# ML estimates for possibly hypothetical materials (not first-principles results)

| Compound | Symmetry | System | Theory | Remark | Transition level above valence band (0/-1) [eV] |
|---|---|---|---|---|---|
| Be₂AlNbO₆ | Fm3̄m | magnesium-for-beryllium substitution (Mg_{Be}) | ML-r2SCAN with HSE06 band edges | further charges may be stable | 4.24 |
| In₂AlN₃ | Imm2 | magnesium-for-indium substitution (Mg_{In}) | ML-hybrid DFT (HSE06) | further charges may be stable | 0.23 |
| InAlN2 | I-42d | Sc on Al's site | ML-hybrid DFT (HSE06) | further charges may be stable | 3.46 |
| Cs₂WO(O₂)F₄ | Cc | fluorine vacancy (V_{F}) | ML-r2SCAN with HSE06 band edges | further charges may be stable | 4.17 |
| Ba3BiN | Pm-3m | interstitial N | ML-hybrid DFT (HSE06) | further charges may be stable | 0.62 |
| ScSbSe3 | P21/m | N on Se's site | ML-hybrid DFT (HSE06) | further charges may be stable | 0.02 |
| As₂S₃ | C2/m | carbon-for-arsenic substitution (C_{As}) | ML-DD-RSH-CAM | further charges may be stable | 0.57 |
| Rb₆Te₂PdO₆ | Pnma | oxygen vacancy (V_{O}) | ML-hybrid DFT (HSE06) | further charges may be stable | 2.68 |